Neural-network predictions for known or invented materials.

According to ML-DFT-r2SCAN, FrRb2LiN4 (Pmmm) has a formation enthalpy of -0.17 eV per atom.
According to ML-DFT-r2SCAN, Sc₃Ni₂Ir (#164) has a formation enthalpy of -0.70 eV per atom.
At the ML-DFT-r2SCAN level, YRh3O6 (P21/c) shows a formation enthalpy of -1.66 eV per atom.
According to ML-DFT-r2SCAN, NiCuCr (#187) has a formation enthalpy of 0.09 eV per atom.
At the ML-DFT-r2SCAN level, Ti2V3W5 (R3m) shows a formation enthalpy of -0.03 eV per atom.
At the ML-DFT-r2SCAN level, ScPdB (#65) shows a formation enthalpy of -0.78 eV per atom.
At the ML-r2SCAN+U level, AlW3O8 (P-1) shows a formation enthalpy of -2.30 eV per atom.
At the ML-DFT-r2SCAN level, AlRhO₃ (#6) shows a formation enthalpy of -2.08 eV per atom.
According to ML-PBE0, Ba₇Zn₂Si₁₂O₁₅(CN₂)₆N₈ (#1) has a formation enthalpy of -1.68 eV per atom.
At the ML-r2SCAN+rVV10 level, W₂MoTe₂Se₄ (#156) shows a formation enthalpy of -0.45 eV per atom.
According to ML-DFT-r2SCAN, Sr₆Ca₂La₃In₈Ag (#139) has a formation enthalpy of -0.49 eV per atom.
According to ML-r2SCAN+rVV10, P₃O₆F₃ (#160) has a formation enthalpy of -2.36 eV per atom.
At the ML-DFT-r2SCAN level, Sc₃Co₂Cu (#123) shows a formation enthalpy of -0.29 eV per atom.
At the ML-r2SCAN+rVV10 level, Tl₂CuGaI₆ (#6) shows a formation enthalpy of -0.51 eV per atom.
According to ML-DFT-r2SCAN, Hf₃Mn₂Zn₅Ga₃Co₇ (#166) has a formation enthalpy of -0.21 eV per atom.
According to ML-r2SCAN+rVV10, C2H6ClPO4S2 (P21/c) has a formation enthalpy of -0.78 eV per atom.
According to ML-DFT-r2SCAN, MnAl₂B (#47) has a formation enthalpy of -0.17 eV per atom.
At the ML-DFT-r2SCAN level, Sr₂Al₂SiAu (#71) shows a formation enthalpy of -0.54 eV per atom.
At the ML-DFT-r2SCAN level, Ti3Fe4Ru4Pt (P3m1) shows a formation enthalpy of -0.39 eV per atom.
According to ML-HSEsol, SbTeSe2 (P1) has a formation enthalpy of -0.11 eV per atom.
At the ML-DFT-r2SCAN level, BiSbO2Se (P-31c) shows a formation enthalpy of -0.96 eV per atom.
According to ML-DFT-r2SCAN, Li₅Ti₃Al₁₉Ni₃O₄₀ (#6) has a formation enthalpy of -3.02 eV per atom.
According to ML-r2SCAN+rVV10, Ca₂ZnSb₂O₈ (#12) has a formation enthalpy of -2.22 eV per atom.
According to ML-r2SCAN+rVV10, InGeSbO₆ (#102) has a formation enthalpy of -1.79 eV per atom.